These calculated values have been blurred a little, so none is exact

formula & case & theory & remark & result \\
\hline
beta-carborundum & C$_{\mathrm{Si}}$-C$_{\mathrm{Si}}$ pair & approximate DFT-HSE06 & - & association energy (C$_{\mathrm{Si}}^{0}$ + C$_{\mathrm{Si}}^{0}$ → (C$_{\mathrm{Si}}$–C$_{\mathrm{Si}}$)$^{0}$, energy cost of separating the pair) -0.1 eV \\
m-hafnium(IV) oxide & Sn$_{\mathrm{Hf}}$-S$_{\mathrm{O}}$ pair & approximate DFT-HSE06 & a level of S_O–Sn_Hf may be missing & association energy (S$_{\mathrm{O}}^{+4}$ + Sn$_{\mathrm{Hf}}^{0}$ → (S$_{\mathrm{O}}$–Sn$_{\mathrm{Hf}}$)$^{+4}$, energy cost of separating the pair) 1.11 eV \\